Cd3S4Zn (P-43m, No. 215), As dopant on a S site, in the growth regime where the defect forms most readily | ML-r2SCAN with HSE06 band edges (remark: further charges may be stable) | midgap formation energy: 1.24 eV
In4Lu2O33Ti12 (C2/c, No. 15), missing Ti atom, in the growth regime where the defect forms most readily | ML-r2SCAN with HSE06 band edges (remark: further charges may be stable) | midgap formation energy: 4.25 eV
AsS2Sb2 (C2/m, No. 12), Ta dopant on a S site, in the growth regime where the defect forms most readily | ML-r2SCAN+rVV10 with HSE06 band edges (remark: further charges may be stable) | midgap formation energy: 3.08 eV
chalcopyrite BeGeP2, Al dopant on a Ge site, in the growth regime where the defect forms most readily | ML-r2SCAN with HSE06 band edges (remark: further charges may be stable) | midgap formation energy: 0.17 eV